Approximate values from a learned model

Hf₅N₆ in P6₃/mcm by ML-r2SCAN → formation energy -1.79 eV per atom
LiLa₂Zr₃Cu₅As₄Rh₃ in P-3m1 by ML-r2SCAN → formation energy -0.82 eV per atom
C₁₆H₁₂BrFN₂ in P-1 by ML-r2SCAN+rVV10 → formation energy -0.04 eV per atom
NiRhPtAl in I-4m2 by ML-r2SCAN → formation energy -0.61 eV per atom